formula	space group	functional	mh* [m0]
Mn2Tl10Te5Pb3Cl10	P-1	ML-r²SCAN+rVV10	0.73
Ba4LaVCu23SbO32	Cm	ML-r²SCAN+U	4.6
InFeYO4	Cm	ML-r2SCAN meta-GGA	13.7
C15H11Cl2N3Zn	P-1	ML-r²SCAN+rVV10	6.7
C14H13CuCl5O2	P-1	ML-r²SCAN+rVV10	13.8
C5H9Cl2N3	P21/c	ML-r²SCAN+rVV10	6.1
Be5CaSr2Na2As2O14	P-1	ML-r2SCAN meta-GGA	7.9
MoTaBa2N5	Cmc21	ML-r2SCAN meta-GGA	2.27
Y2Te3	P-3m1	ML-r²SCAN+rVV10	0.52
Hg3Cd9Te4Se8	Ama2	ML-r²SCAN+rVV10	0.68
Pr2PdTiO7	Imma	ML-r2SCAN meta-GGA	1.63
CuRb2F4	Cmce	ML-r2SCAN meta-GGA	5.2
MgFr2F6	Fm-3m	ML-r2SCAN meta-GGA	13.5
Pb2GeSe3	P3m1	ML-r²SCAN+rVV10	0.205
AlLa3Po6	Cmc21	ML-r²SCAN+rVV10	0.58
LuO2H2Cl	P21/m	ML-r²SCAN+rVV10	1.62
Si4H4NO5	P-1	ML-r²SCAN+rVV10	6.9
Al2Ge2S7	Imm2	ML-r²SCAN+rVV10	1.50
KSbAs2S6	P21	ML-r2SCAN meta-GGA	2.15
Ni2IBr3	P-3m1	ML-r²SCAN+U+rVV10	1.49
SrCa4O5	C2/m	ML-r2SCAN meta-GGA	1.67
BaSrZnP2	Cmc21	ML-r2SCAN meta-GGA	0.48
Ga2GeTe3PtS	Cmc21	ML-r²SCAN+rVV10	0.45
RhLi4SbO6	C2	ML-r²SCAN+U	5.3